Neural-network predictions for materials that may not exist (not calculations)

Calculations on a molybdenum dopant on an arsenic site in SnMgAs2 (I-42d, no. 122) with ML-DFT-HSE06 (remark: further charges may be stable) yield a transition level above valence band (0/-1) of 0.9 eV.

Calculations on W3Tl2O12 (C2/c, no. 15) with ML-r2SCAN+U yield a hole mass of 5 m_e.

With an ML model of a dielectric-dependent hybrid+SOC, we obtain for La0.5Bi0.5ScO3/LaLuO3 on KTa0.5Sb0.5O3(001) (remark: this method failed a lab check) a hole barrier from the first layer into the second of 0.3 eV.

Calculations on the interface of In0.6875Ga0.3125As0.125P0.875 with Ga0.9375In0.0625As, pseudomorphic on Ge(110) with ML-HSE06+SOC (remark: this method failed a lab check) yield an electron barrier from the first layer into the second of 0.0 eV.

With ML-DFT-r2SCAN, we obtain for TiY2S5(100) (Pnma, no. 62) (from the bulk band edges) an ionization energy of 5.5 eV.

With ML-r2SCAN and r2SCAN+rVV10, we obtain for MgRbBO3 (P2_1/c, no. 14) an electronic permittivity of 2.5.

Calculations on BeZn2Se3 (Fdd2, no. 43) (temperature: 300) with ML-DFT-r2SCAN yield a mean lattice thermal conductivity with one isotope of each element at 300 K by the Boltzmann equation in r2SCAN of 12 W/(m K).

With ML-DFT-r2SCAN, we obtain for GdBaLiS3 (Cmcm, no. 63) a hole mass of 1.2 m_e.

Calculations on Rh2Ce(10-11) (P6/mmm, no. 191) with ML-DFT-r2SCAN yield a work function of 3.5 eV.

Calculations on AuPd2Er5 (I4/mmm, no. 139) with ML-DFT-r2SCAN yield a plasma frequency of 3.3 eV.

Calculations on SrV6O11 (R3m) (at 300 K) with ML-r2SCAN+U yield an isotopically pure lattice thermal conductivity of 4 W/(m K).

With ML-DFT-r2SCAN, we obtain for Be2SiON2 (P6_3mc, no. 186) a hole mass of 1.4 m_e.

With ML-DFT-HSE06, we obtain for Ca2NiAl2Si3O13H(100) (P2_1/m, no. 11) (from the bulk band edges) an ionization energy of 7.4 eV.

Calculations on the (150) surface of TaWB (Cmcm) with ML-DFT-r2SCAN yield a work function of 4.8 eV.

Calculations on FeMnMg14O16 (Pmmm, no. 47) with ML-r2SCAN+U, with HSE06's ε∞ yield a static dielectric constant of 11.

With ML-r2SCANh, we obtain for NiRb2Ge2 (Cmcm, no. 63) a formation energy of -0.2 eV per atom.